Estimates for ideal, clean interfaces

ML-predicted r²SCAN+rVV10 run on P42/mnm MoO2(101) on Pm-3m NbRh3(111) finished: ideal work of separation (W_sep) = 3.31 J/m^2